Estimated by a model fitted to DFT

tetragonal WB (112) deposited on fcc Cu (111); ML-estimated r2SCAN+rVV10; work of separation 3.4 J/m²
ε-Cu15Si4 (100) deposited on cubic LaSe (100); ML-estimated r2SCAN+rVV10; work of separation 1.8 J/m²
Fm-3m Au(111) on P-3m1 Ba5Ta4O15(0001); ML-estimated r2SCAN+rVV10 (remark: this method failed a lab check: work of separation); work of separation 0.6 J/m²
C15 MgCu2 (100) deposited on rock-salt NdN (100); ML-estimated r2SCAN+rVV10 (remark: this method failed a lab check: work of separation); work of separation 1.7 J/m²
Imm2 Cu2GeTe3(010) on P63/mmc NbSe2(0001); ML-estimated r2SCAN+rVV10; work of separation 0.3 J/m²
P63/mmc Mg(0001) on R-3m RbTbSe2(10-14); ML-estimated r2SCAN+rVV10 (remark: this method failed a lab check: work of separation); work of separation 0.4 J/m²
cubic CaO (100) deposited on B1 NaI (100); ML-estimated r2SCAN+rVV10; work of separation 0.3 J/m²
cubic MgAu (110) deposited on rhombohedral BiAlO3 (11-20); ML-estimated r2SCAN+rVV10 (remark: this method failed a lab check: work of separation); work of separation 1.5 J/m²
Fm-3m SnF3(100) on Fm-3m NiO(100); ML-estimated r2SCAN+rVV10; work of separation 0.8 J/m²
Re (0001)/MoB (112) stack; ML-estimated r2SCAN+rVV10 (remark: this method has passed no lab check, and failed one on pairs that react); work of separation 4.9 J/m²
Pm-3m BaMoO3(100) on I4/mmm WSi2(101); ML-estimated r2SCAN+rVV10; work of separation 2.3 J/m²
Cmmm Ta5B6(010) on Fm-3m Rh2P(110); ML-estimated r2SCAN+rVV10; work of separation 4.5 J/m²
β′-TaRu (101) deposited on C15 PrMg2 (100); ML-estimated r2SCAN+rVV10; work of separation 2.9 J/m²
orthorhombic PdF4 (110) deposited on rhombohedral ScCl3 (0001); ML-estimated r2SCAN+rVV10; work of separation 0.3 J/m²
cubic CoSi2 (111) deposited on tetragonal TiH2 (112); ML-estimated r2SCAN+rVV10; work of separation 2.3 J/m²
C49 ZrSi2 (001) deposited on orthorhombic Sr3As4 (010); ML-estimated r2SCAN+rVV10 (remark: this method failed a lab check: work of separation); work of separation 1.2 J/m²
fcc Co (100) deposited on tetragonal FeNi (001); ML-estimated r2SCAN+rVV10; work of separation 6.6 J/m²
tetragonal InBi (001) deposited on fcc Pt (100); ML-estimated r2SCAN+rVV10; work of separation 3 J/m²
CsCl-type NdCd (111) deposited on tetragonal ZrH2 (101); ML-estimated r2SCAN+rVV10; work of separation 1.7 J/m²
CrB-type TaB (001) deposited on tetragonal Ba2ZnN2 (101); ML-estimated r2SCAN+rVV10 (remark: this method failed a lab check: work of separation); work of separation 1.5 J/m²
rhombohedral Bi (01-12) deposited on β′-TaRu (111); ML-estimated r2SCAN+rVV10; work of separation 2.6 J/m²
tetragonal FePt (100) deposited on A15 Nb3Te (100); ML-estimated r2SCAN+rVV10; work of separation 4.4 J/m²
tetragonal HfH2 (101) deposited on antiperovskite K3OI (100); ML-estimated r2SCAN+rVV10 (remark: this method failed a lab check: work of separation); work of separation 1 J/m²
hexagonal NbAu2 (11-20) deposited on orthorhombic Sb2Se3 (101); ML-estimated r2SCAN+rVV10 (remark: this method failed a lab check: work of separation); work of separation 1.7 J/m²